Output of a DFT surrogate for known or invented materials (not calculations)

ML-r²SCAN run on BaTa/amorphous HfO2 (remark: a learned potential made the glass; this method failed a lab check) finished: eWF = 3.26 eV
ML-r²SCAN run on largely disordered ReTl on amorphous Al2O3 with 4.5 O/nm² between them (remark: a learned potential made the glass; this method failed a lab check) finished: eWF = 4.70 eV
ML-r²SCAN run on largely disordered CrZr on amorphous ZrO2 (remark: a learned potential made the glass; this method failed a lab check) finished: eWF = 3.58 eV
ML-r²SCAN run on crystalline Al3Au/amorphous ZrO2 (remark: a learned potential made the glass; this method failed a lab check) finished: eWF = 3.59 eV
ML-r²SCAN run on MoSr/amorphous SiO2 (remark: a learned potential made the glass; this method failed a lab check) finished: eWF = 2.94 eV
ML-r²SCAN run on Sb3Be/amorphous HfO2 (remark: a learned potential made the glass; this method failed a lab check) finished: eWF = 3.92 eV
ML-r²SCAN run on Au3Nb/amorphous Al2O3, with 2 O/nm² at the interface (remark: a learned potential made the glass; this method failed a lab check) finished: eWF = 5.13 eV
ML-r²SCAN run on La3Cd/amorphous HfSiO4 (remark: a learned potential made the glass; this method failed a lab check) finished: eWF = 3.68 eV
ML-r²SCAN run on LuPb/amorphous ZrO2 (remark: a learned potential made the glass; this method failed a lab check) finished: eWF = 3.52 eV
ML-r²SCAN run on SbNb/amorphous HfO2 (remark: a learned potential made the glass; this method failed a lab check) finished: eWF = 4.50 eV
ML-r²SCAN run on crystalline W3Ta on amorphous HfSiO4 (remark: a learned potential made the glass; this method failed a lab check) finished: eWF = 4.28 eV
ML-r²SCAN run on crystalline Ti3BaN4/amorphous HfO2 (remark: a learned potential made the glass; this method failed a lab check) finished: eWF = 3.49 eV